A fitted model's guesses for real and hypothetical materials.

[ML-r2SCAN shifted to the HSE06 gap] Li4Co2PoS7 (P2_1): photovoltaic efficiency limit of a 0.5 μm film from direct optical transitions = 21.6 %